compound & symmetry & case & method & result \\
\hline
tetragonal Ga2GeSe & I-42d & temperature: 300 & ML-r2SCAN & isotope-pure κ_ph at T = 300 K, averaged over directions (BTE, r2SCAN) 10.0 W/(m K) \\
orthorhombic Cu2BaSiSe2S2 & Fmm2 & at 300 K & ML-r2SCAN & κ_L (isotopically pure) 1.44 W/(m K) \\
trigonal KSiSe3 & P-31m & - & ML-rev-vdW-DF2 & estimated bandgap 1.26 eV \\
BaCaBiSF6 & P-1 & (010) surface & ML-r2SCAN & ionization energy 5.51 eV \\